Estimated by a model fitted to DFT

monoclinic HfO2, Al atom occupying a Hf site next to a Cu_i interstitial / ML-predicted HSE06 (remark: shallow levels aren't counted) / position of the +1/0 level above the VBM 2.87 eV